Surrogate-model predictions

| formula | functional | work of interfacial separation [J m-2] |
|---|---|---|
| Mg3NF3(100) covered by FeSi(110) | surrogate r2SCAN+rVV10 | 1.31 |
| TaNi3(010) covered by TiC(100) | surrogate r2SCAN+rVV10 | 4.59 |
| TiO(001) covered by Pd20Te7(11-20) | surrogate r2SCAN+rVV10 | 2.43 |
| TiO(201) covered by CoGa(110) | surrogate r2SCAN+rVV10 | 2.67 |